Machine-learning estimates, not calculations

Pnma LaYO3(001) on P21/m TiS3(10-1) by ML-r2SCAN+rVV10 => work of separation per unit area 0.68 J m-2
C49 ZrSi$_{2}$(001)/hexagonal Sr(0001) stack by ML-r2SCAN+rVV10 => work of separation per unit area 1.62 J m-2
C49 ZrSi$_{2}$(001)/orthorhombic Co$_{2}$Si(001) stack by ML-r2SCAN+rVV10 => work of separation per unit area 3.67 J m-2
orthorhombic Sb$_{2}$S$_{3}$(100)/tetragonal CdGeAs$_{2}$(100) stack by ML-r2SCAN+rVV10 => work of separation per unit area 0.47 J m-2
Cmcm Nb2B3(010) on Pm-3m Ba3SnO(110) by ML-r2SCAN+rVV10 => work of separation per unit area 1.31 J m-2
α-V$_{3}$S(110)/orthorhombic BaPd(010) stack by ML-r2SCAN+rVV10 => work of separation per unit area 1.14 J m-2
Fm-3m Ir2P(100) on Pm-3m YAg(100) by ML-r2SCAN+rVV10 => work of separation per unit area 4.83 J m-2
bcc W(110)/cubic ScPd$_{3}$(100) stack by ML-r2SCAN+rVV10 => work of separation per unit area 4.32 J m-2
perovskite PrScO$_{3}$(001)/hexagonal InGaO$_{3}$(0001) stack by ML-r2SCAN+rVV10 => work of separation per unit area 1.88 J m-2
R-3m PdCoO2(0001) on Pnma IrGe(001) by ML-r2SCAN+rVV10 => work of separation per unit area 4.05 J m-2
cubic Ti$_{2}$C(111)/L21 Co$_{2}$FeAl(111) stack by ML-r2SCAN+rVV10 => work of separation per unit area 4.71 J m-2
trigonal SiTe$_{2}$(0001)/orthorhombic SrGa$_{2}$Te$_{4}$(010) stack by ML-r2SCAN+rVV10 (remark: this method failed a lab check: work of separation) => work of separation per unit area 0.35 J m-2
hexagonal Ta$_{2}$GaC(0001)/cubic Fe$_{4}$N(100) stack by ML-r2SCAN+rVV10 => work of separation per unit area 5.35 J m-2
hexagonal SrAg$_{5}$(0001)/tetragonal TiAlN$_{2}$(001) [rock salt (100)] stack by ML-r2SCAN+rVV10 => work of separation per unit area 1.62 J m-2
CsCl-type TmTl(110)/rhombohedral PdCoO$_{2}$(01-12) stack by ML-r2SCAN+rVV10 => work of separation per unit area 3.04 J m-2
monoclinic BiO$_{2}$(111)/rhombohedral RbDyO$_{2}$(10-14) stack by ML-r2SCAN+rVV10 => work of separation per unit area 1.58 J m-2